Rough figures, taken from calculations and perturbed at random.

Within the approximate r2SCAN meta-GGA approximation, the ΔE$_m$ for migration in the (0 0 1) plane for Ni migration by the interstitial mechanism in YOF (R-3m, rhombohedral, charge +2, unpaired electrons: 2) (remark: In r2SCAN the search met a form with two or more host atoms on other elements' sites, 2.5 eV under the path's top) takes the value 3.31 eV.
Density functional theory with approximate HSE06 hybrid DFT puts the ΔE$_m$ ([0 0 1] direction) for W diffusing interstitially in orthorhombic Si$_2$N$_2$O (2+ charge state, unpaired electrons: 2) (remark: If the spin changes on the way, to 4 unpaired electrons, the barrier in r2SCAN could be as low as 0.76 eV; If the spin changes on the way, to 4 unpaired electrons, the barrier in HSE06 could be as low as 0.77 eV) at 1.06 eV.
Within approximate HSE06 hybrid DFT, the ΔE$_m$ for migration in the (0 0 1) plane for Fe diffusing interstitially in hexagonal La$_2$O$_3$ (3+ charge state, unpaired electrons: 5) (remark: The lowest form's or the saddle's largest moves, in the smaller cell and then in HSE06, add up to over 0.8 Å, so HSE06's value is less sure) comes to 0.76 eV.
Within approximate HSE06 hybrid DFT, the ΔE$_m$ ([0 0 1] direction) for Na diffusing interstitially in rutile TiO$_2$ (1+ charge state) comes to about 0.52 eV.
For Si diffusing interstitially in AlN (neutral charge state), we find the approximate r2SCAN meta-GGA ΔE$_m$ for migration in the (0 0 1) plane to be 1.63 eV.
With the approximate HSE06 hybrid DFT functional, the E$_m$ (3D) for Sn diffusing interstitially in ZnTe (2+ charge state) works out to about 1.27 eV.
Evaluating the ΔE$_m$ ([0 1 0] direction) for Pd diffusing interstitially in orthorhombic YF$_3$ (2+ charge state, unpaired electrons: 2) (remark: If the spin changes on the way, to 0 unpaired electrons, the barrier in HSE06 could be as low as 1.63 eV) with approximate r2SCAN meta-GGA gives about 2.09 eV.
Method: approximate HSE06 hybrid DFT; property: E$_m$ (3D); structure: vacancy-assisted diffusion of substitutional Na on Mg sites in MgO (3- charge state) (remark: The guest and the vacancy have formal charges of one sign, so they may repel, and be kept together only by the definition); value: 1.32 eV.
